Machine-learning estimates, not calculations

Crystal, Functional, Remark, Result
I41md NbAs(001) on Fddd TiGe2(010), ML-r²SCAN+rVV10, -, work of interfacial separation 3.58 J/m²
Pnma PbCl2(101) on R-3m CuGaO2(01-12), ML-r²SCAN+rVV10, -, work of interfacial separation 0.56 J/m²
Ir4Si5 (001)/CaGeN2 (110) interface, ML-r²SCAN+rVV10, this method failed a lab check: work of separation, work of interfacial separation 2.61 J/m²
TaRu (101)/Pd (100) interface, ML-r²SCAN+rVV10, -, work of interfacial separation 4.95 J/m²
CaPdF6 (01-12)/SrCN2 (01-12) interface, ML-r²SCAN+rVV10, -, work of interfacial separation 0.81 J/m²
RhTe (10-10)/hexagonal MoS2 (0001) interface, ML-r²SCAN+rVV10, this method failed a lab check: work of separation, work of interfacial separation 0.3 J/m²
CaF2 (110)/Ba2OTe (001) interface, ML-r²SCAN+rVV10, -, work of interfacial separation 0.35 J/m²
P41212 TeO2(101) on Pnma Ca2Si(100), ML-r²SCAN+rVV10, -, work of interfacial separation 2.58 J/m²
SnSe2 (0001)/AlP (100) interface, ML-r²SCAN+rVV10, -, work of interfacial separation 0.4 J/m²
V-ended A15-type V3Si (001) with a CoAl (110) overlayer, ML-r²SCAN+rVV10, "this method has passed no lab check, and failed one on pairs that react", work of separation (WoS) 3.75 J/m²
SrPd2 (111)/NiMnSb (111) interface, ML-r²SCAN+rVV10, -, work of interfacial separation 2.34 J/m²
PdCoO2 (01-12)/ScPt3 (110) interface, ML-r²SCAN+rVV10, -, work of interfacial separation 2.44 J/m²
CoGa (110)/AuBr (001) interface, ML-r²SCAN+rVV10, this method failed a lab check: work of separation, work of interfacial separation 0.44 J/m²
HgIn (10-14)/As2Te3 (100) interface, ML-r²SCAN+rVV10, this method failed a lab check: work of separation, work of interfacial separation 0.63 J/m²
Rb2Se (111)/YOF (0001) interface, ML-r²SCAN+rVV10, -, work of interfacial separation 0.17 J/m²
TaC (100)/La2O2Te (103) interface, ML-r²SCAN+rVV10, this method failed a lab check: work of separation, work of interfacial separation 1.06 J/m²
Fm-3m Fe3Al(110) on I4/mcm Mo2B(001), ML-r²SCAN+rVV10, -, work of interfacial separation 4.79 J/m²
TbMg (100)/Nb (100) interface, ML-r²SCAN+rVV10, -, work of interfacial separation 2.92 J/m²
ZnSnF6 (01-12)/CaS (100) interface, ML-r²SCAN+rVV10, -, work of interfacial separation 0.49 J/m²
P42/mnm TaO2(101) on Pm-3m YZn(110), ML-r²SCAN+rVV10, -, work of interfacial separation 2.12 J/m²
Fm-3m Rh2P(111) on P4/mmm K2PdCl4(100), ML-r²SCAN+rVV10, this method failed a lab check: work of separation, work of interfacial separation 0.54 J/m²
B-ended rhenium diboride-type ReB2 (0001) with a Nb (110) overlayer, ML-r²SCAN+rVV10, "this method has passed no lab check, and failed one on pairs that react", work of separation (WoS) 4.83 J/m²
Pmmn Cu3Sn(001) on F-43m GaN(100), ML-r²SCAN+rVV10, this method failed a lab check: work of separation, work of interfacial separation 2.59 J/m²
SrMg (110)/Au (110) interface, ML-r²SCAN+rVV10, -, work of interfacial separation 2.79 J/m²